Sr$_{3}$ZrTi$_{2}$O$_{9}$ (Cm), Zr vacancy (VZr) by ML-hybrid DFT (HSE06) (remark: further charges may be stable) -> (0/−) charge transition level above the VBM 1.22 eV
TiSi$_{31}$C$_{32}$ (P$\bar{4}$3m), C vacancy (VC) by ML-hybrid DFT (HSE06) (remark: further charges may be stable) -> (0/−) charge transition level above the VBM 2.42 eV
SrSF (Cmce), H in an interstitial position ($\mathrm{H_{i}}$) by ML-r²SCAN with HSE06 band edges (remark: further charges may be stable) -> (0/−) charge transition level above the VBM 0.75 eV
La$_{2}$SnS$_{5}$ (Pbam), Dy substitutional on La (DyLa) by ML-r²SCAN with HSE06 band edges (remark: further charges may be stable; 4f levels left out) -> (0/−) charge transition level above the VBM 0.98 eV